Crystal	Space group	Case	Theory	Remark	Result
Li2CdSnS4	I-4	-	ML-r²SCAN	-	predicted energy gap 2.59 eV
zirconium nitride(210) slab	Pm	-	ML-r²SCAN	-	surface energy per unit area 2.00 J/m^2
Y2TaInSn2	Cccm	-	ML-r²SCAN	-	ΔH_f -0.52 eV atom⁻¹
amorphous Si90Ti10 oxynitride with 12% N	-	-	ML-r²SCAN+rVV10	a learned potential made the glass	energy of formation -2.71 eV atom⁻¹
B3Se4	P3m1	-	ML-r²SCAN+rVV10	-	predicted energy gap 1.30 eV
Si6Ga5	P63/mmc	silicon diffusing interstitially, path: the easiest	ML-r²SCAN on a learned potential's paths	-	activation barrier for hopping 0.52 eV
Ba24AlV7O40	I-4m2	-	ML-r²SCAN+U	-	incompressibility 81 GPa
InScN2	Pna21	-	ML-r²SCAN	-	ΔH_f -1.02 eV atom⁻¹
a-Zn20As15Te65 (at.%)	-	-	ML-r²SCAN+rVV10	a learned potential made the glass	energy of formation -0.07 eV atom⁻¹
CaMg2As2(10-11)/B6As(0001), fit 2	-	-	ML-r²SCAN+rVV10 with HSE06 band edges	-	valence band step from B6As to CaMg2As2 0.84 eV
KCu2NbS4	Ama2	native sulfur interstitial (S_i)	ML-HSE	further charges may be stable	(0/1−) defect level above the top of the valence band 2.19 eV
Na3Sr2NpS6	P-1	-	ML-r²SCAN	-	effective mass (holes) 9.3 m0
Ra4La12Cd2Pd3Pt3O36	Cmc21	-	ML-HSE	-	predicted energy gap 3.02 eV
Ag2MgF4	I4/mmm	-	ML-HSE	-	predicted energy gap 3.36 eV
Mg2SnSiP4	I-4	tin on the magnesium site (Sn_Mg), under the most favorable growth conditions for the defect	ML-r²SCAN with HSE06 band edges	further charges may be stable	formation energy with the Fermi level at midgap 0.76 eV
NaLiSnMoO6	C2/c	-	ML-r²SCAN+U	-	electron band mass 2.60 m0